Predictions of a model fitted to DFT for possibly hypothetical materials (not calculations):

Q: What does ML-r2SCAN give for the (100) LiSn₆Ni₂ surface (Immm, #71)?
A: The surface energy is 0.6 J/m².

Task: estimate the ML-r2SCAN result for an isolated Sn impurity in vanadium (Im3̄m, #229).
Answer: heat of solution from its element -0.5 eV

Task: estimate the ML-DD-RSH-CAM result for F on S's site in Hf2N2S (Immm) (remark: further charges may be stable).
Answer: transition level above valence band (+1/0) 2.8 eV

Q: What does ML-r2SCAN give for Rb₂Li₄Ca₆Sb₂O₁₅ (R3̄c, #167) (remark: without LO-TO splitting)?
A: The highest zone-center phonon is 709 cm⁻¹.

Q: What does ML-r2SCAN give for KYZn₄P₄ (P3̄m1, #164)?
A: The electronic permittivity by r2SCAN is 9.

Q: What does ML-HSE06, on the structure from r2SCAN give for Hf₃TiAg₈O₁₂ (C2/m, #12)?
A: The electronic permittivity in HSE06 is 5.1.

Task: estimate the ML-HSE06 result for Lu₅GaS₉ (P1̄, #2).
Answer: estimated band gap 2.8 eV

Q: What does ML-r2SCAN+rVV10 with HSE06 band edges give for cubic CoGa(110)/tetragonal SnO(001) (remark: this method failed a lab check)?
A: The electron barrier is -0.2 eV.

Task: estimate the ML-HSE06 + spin-orbit coupling result for the In₀.₅Al₀.₁₂₅Ga₀.₃₇₅As/AlAs₁₋ₓSbₓ (x = 0.5625) heterojunction on GaSb(110) (remark: this method failed a lab check).
Answer: hole barrier from the first layer into the second 0.0 eV

Q: What does ML-HSE06 give for BeMg₂PN (P4/mmm, #123)?
A: The estimated band gap is 1.3 eV.

Task: estimate the ML-GW (G0W0@r2SCAN) result for TlO₃ (Aea2, #41).
Answer: estimated band gap 1.8 eV

Q: What does ML-PBEsol give for Zr₂Co₃Cu₄ (C2/c, #15)?
A: The phonon-limited resistivity at 300 K is 40 μΩ cm.